About these data: all values are estimated by a machine-learned model of the named method and are neither calculated nor measured. Some random noise has been added.

When a complex of a cadmium atom occupying an indium lattice site and an arsenic monovacancy in CuAu-type GaInAs2 (atomically ordered alloy) is treated with estimated HSE06, the binding energy (positive if they attract) (between neutral defects) is 1.12 eV.
According to estimated r²SCAN, the interface segregation energy for one Zn atom in place of a host Si atom at the Eu/Si (001) interface (remark: an idealized interface) equals -2.1 eV.
Here the interfacial segregation energy for one Hf atom in an interstitial position in the interfacial region of NbPtSi/Ge (001) (remark: an idealized interface) is given by estimated r²SCAN as about -4.29 eV.
Next is the iron–iron complex (Fe(Sr)–Fe(i)) in tetragonal strontium titanium trioxide, where estimated HSE06 puts the association energy (positive = bound) for neutral pair from neutral constituents at about 2.6 eV.
Here the relaxed work of adhesion for Tl (0001) in contact with W2C (111) across an interface containing Si impurities at 6.1e14 cm⁻² (remark: this method has passed no lab check, and failed one on pairs that react) is given by estimated r2SCAN+rVV10 as 1.1 J/m^2.
Result for the (P$_{\mathrm{La}}$–Pd$_{\mathrm{La}}$) defect complex in rhombohedral LAO (#167), estimated HSE06 level, binding energy (positive if they attract) (between neutral defects): 0.78 eV.
The estimated HSE06 prediction for the E$_{bind}$ (positive means attraction) for neutral defects of the Be$_{\mathrm{Si}}$–W$_{\mathrm{i}}$ center in Si is 2.4 eV.
Estimated HSE06 association energy (energy released on pairing, with all species neutral) for the Cr-on-W substitution next to one Ti atom in place of a host W atom in single-layer WSe2: 1.04 eV.
According to estimated r²SCAN, the best-site segregation energy for Ga substituting for Si at the interface between ScPd2Ga and Si (001) (remark: an idealized interface) equals -1.2 eV.
Estimated r²SCAN predicts the segregation energy (minimum dopant energy over interface sites minus its energy within the semiconductor) for the Zn_Si substitutional defect in the interfacial region of IrGa/Si (111) (remark: an idealized interface) to be about -1.0 eV.
Here the interfacial work of separation (both surfaces relaxed, impurity retained by the one that binds it more strongly) for the W (110)/Si-terminated Ti3SiC2 (0001) stack with a sheet density of 8.6e14 Cl atoms per cm² between the layers (remark: not checked against measurements) is given by estimated r²SCAN as 0.24 J/m^2.
Question: For the CaSi (CrB type)/SiGe (001) interface with substitutional Mg (remark: an idealized interface), what is the best-site segregation energy in estimated r²SCAN? Answer: about -0.71 eV.
The binding energy (positive if they attract) (between neutral defects) that estimated HSE06 assigns to interstitial Li next to interstitial W in diamond-cubic Ge (Fd-3m) is about 0.5 eV.
Entry for Ru on Ge's site next to vanadium on Ge's site in diamond-cubic Ge (Fd-3m): estimated HSE06 E<sub>bind</sub> for neutral pair from neutral constituents (isolated defects minus complex) = about 2.2 eV.
The estimated r²SCAN result for the interface segregation energy (lowest-energy interface site minus semiconductor bulk site) of one P atom in place of a host Si atom in the interfacial region of RhSn/Si (111) (remark: an idealized interface) is -0.9 eV.
The estimated HSE06 functional places the E_bind for neutral pair from neutral constituents (energy cost of separating the pair) for an interstitial Au atom adjacent to a Pd-for-In substitution in zinc-blende indium monophosphide (F-43m) at 0.90 eV.
The table lists the estimated r²SCAN relaxed work of separation (impurity left on the energetically preferred surface) for Re (0001) bonded to ZnO (10-10) with N impurities at 1.2e15 cm⁻² in between (remark: not checked against measurements) as 0.48 J/m^2.
